Approximate values: calculated results with some random noise added.

[approximate HSE06] The transition level above valence band (-1/-2) for C on O's site next to Ga on Si's site in α-quartz SiO2 (P3221) (remark: C_O–Ga_Si can rearrange into a lower defect) is about 5.8 eV.
Within the approximate r²SCAN approximation, the transition level above valence band (0/-2) for Mg$_\text{Hf}$ in ferroelectric orthorhombic HfO$_{2}$ (remark: the host may rearrange around Mg_Hf(0)) takes the value 0.69 eV.
Applied to the Vac$_\text{Ga}$–Zn$_\text{Ga}$ pair in beta-Ga$_{2}$O$_{3}$ (remark: Zn_Ga–v_Ga(-3) may not be converged; Zn_Ga–v_Ga(-4) may not be converged; Zn_Ga–v_Ga can rearrange into a lower defect), approximate PBE0 gives the transition level above valence band (-3/-4) as 3.05 eV.
If you need the transition level above valence band (-1/-2) for F on O's site next to interstitial O in cubic Y2O3 (Ia-3) (remark: F_O–O_i(-1) has rearranged away from the named sites; F_O–O_i(-2) has rearranged away from the named sites; at or just beyond a band edge in HSE06), approximate PBE0 gives 6.19 eV.
Our approximate r²SCAN estimate of the transition level above valence band (+1/0) for the Vac$_\text{Y}$–Ca$_\text{Y}$ pair in bixbyite Y$_{2}$O$_{3}$ (remark: the host may rearrange around Ca_Y–v_Y(+1); the host may rearrange around Ca_Y–v_Y(0)) is 0.65 eV.
Q: What is the approximate HSE06 transition level above valence band (0/-1) for the C$_\text{i}$–N$_\text{C}$ pair in diamond (C)? A: about 3.9 eV.
At the approximate r²SCAN level, the transition level above valence band (+3/+2) for the N$_\text{O}$–N$_\text{O}$ pair in rutile SnO$_{2}$ is 0.59 eV.
The approximate HSE06 functional places the transition level above valence band (+2/0) for the Cl$_\text{S}$–Cl$_\text{S}$ pair in cubic ZnS (remark: the host may rearrange around Cl_S–Cl_S(0)) at 2.41 eV.
